Predictions of a model fitted to DFT for real and hypothetical materials.

When tetragonal CuBe2GaSe4 [I-4] is calculated with ML-r²SCAN, without spin-orbit coupling, over all directions, the conduction-band effective mass is 0.34 m0.
When hexagonal Ba(ClO4)2·3H2O [P6_3/m] is calculated with ML-r²SCAN, the conduction-band effective mass is 0.59 m0.
We ran ML-r²SCAN+rVV10 on monoclinic KTl2BrF2 [P2_1/m] and found that its conduction-band effective mass is 0.69 m0.
When Na4B4SO7 [P21/m] is calculated with ML-r²SCAN+U, the conduction-band effective mass is 0.57 m0.
We ran ML-r²SCAN on LiSc(NH2)4 [Cc] and found that its conduction-band effective mass is 0.73 m0.
When triclinic Zr15TcO32 [P1] is calculated with ML-r²SCAN, the conduction-band effective mass is 20.9 m0.
When monoclinic Mg2CdGeN3F [P2_1/c] is calculated with ML-r²SCAN, the conduction-band effective mass is 0.271 m0.
We ran ML-r²SCAN+rVV10 on rhombohedral NaAsP2Se6 [R-3] and found that its conduction-band effective mass is 1.32 m0.
When tetragonal Na4MoSe5 [I4] (carriers: both) is calculated with ML-HSE06 with spin-orbit coupling where it matters, the conduction-band effective mass is 1.00 m0.
When PrNbO4 [P2/c] is calculated with ML-r²SCAN, the conduction-band effective mass is 1.89 m0.
When monoclinic Li2ScAsSe4 [P2/m] is calculated with ML-r²SCAN, the conduction-band effective mass is 0.38 m0.
When Sr2EuCu2TaO8 [I4/mcm] is calculated with ML-r²SCAN, the conduction-band effective mass is 4.2 m0.
When tetragonal KNaTiF6 [P4_2/mmc] is calculated with ML-r²SCAN, the conduction-band effective mass is 35 m0.
We ran ML-r²SCAN+rVV10 on monoclinic Rh2Se2IBr [Cm] and found that its conduction-band effective mass is 0.44 m0.
When orthorhombic ordered Hg0.5Cd0.5S [Pmn2_1] is calculated with ML-r²SCAN+rVV10, the conduction-band effective mass is 0.093 m0.
When CdSbSe2Cl [Cmm2] is calculated with ML-r²SCAN+rVV10, the conduction-band effective mass is 0.35 m0.